| Crystal | Space group | Method | Estimated bandgap [eV] |
|---|---|---|---|
| Ga5SbTe2 | I-42m, tetragonal | ML-r2SCAN+rVV10 | 0.35 |
| AlLuO7Si2 | C2, monoclinic | ML-r²SCAN | 5.80 |
| Pt7Ti3 | C2/m, monoclinic | ML-r²SCAN | 0.00 |
| B2CsO5TlZn | P2_1/c, monoclinic | ML-r²SCAN | 3.97 |
| Cl4OsY4 | C2/c, monoclinic | ML-r2SCAN+rVV10 | 0.89 |
| AlCd2LiMgS6Zn | P1, triclinic | ML-r2SCAN+rVV10 | 2.90 |
| AlBa4O8Sb | Cmmm, orthorhombic | ML-rev-vdW-DF2 | 2.85 |
| BaCoGe | P-6m2, hexagonal | ML-r²SCAN | 0.00 |